crystal & symmetry & functional & remark & result \\
\hline
Tl₃Mg₂PaS₆ & C2/m, no. 12 & ML-HSE06 with spin-orbit coupling where it matters, over all directions & - & mean electron effective mass 7.1 m_e \\
MgMn₃O₇ & R-3, no. 148 & ML-r²SCAN+U & - & mean electron effective mass 2.24 m_e \\
SrAgCuSiS₄(001) surface & I-4, no. 82 & ML-r²SCAN+rVV10 & - & surface energy 0.57 J/m2 \\
C14H13IN2PdS & P-1 & ML-HSE06 hybrid DFT & - & predicted band gap 2.96 eV \\
TiPdAuAg & F-43m, no. 216 & ML-r2SCAN meta-GGA & - & plasma frequency 4.14 eV \\
ScSb2 & Pnma & ML-r2SCAN meta-GGA & - & predicted band gap 0.00 eV \\
a-Si₂₆.₁Ge₅.₂Zn₃.₁O₆₅.₆ & - & ML-r²SCAN with HSE06's shift & a learned potential made the glass; this method failed a lab check & predicted Tauc gap 5.68 eV \\
Ti₂PbBr(130) surface & Cmcm, no. 63 & ML-r2SCAN meta-GGA & - & surface energy 0.45 J/m2 \\